Calculated results with some random noise added

Within approximate HSE06 hybrid DFT, the oxygen self-interstitial adjacent to the oxygen self-interstitial in corundum (Al2O3) is found to have a binding energy Eb (positive if bound) for (O_i-O_i)^2+ from O_i^1+ + O_i^1+ of 0.7 eV.